Exercise 4. Use the fact that the ML-estimated highest zone-centre phonon frequency of NdCI [C2/m, No. 12] is 1347 cm⁻¹.